Machine-learning estimates, not calculations

estimated r2SCAN+rVV10 gives Mg (10-11) [P6_3/mmc]/BeTe (110) [F-43m] (remark: this method failed a lab check: work of separation) a work of separation of 0.69 J/m².
estimated r2SCAN+rVV10 predicts that Ibam V6Si5(010) on Immm Li2PdO2(011) (remark: this method failed a lab check: work of separation) has a work of separation of 1.41 J/m².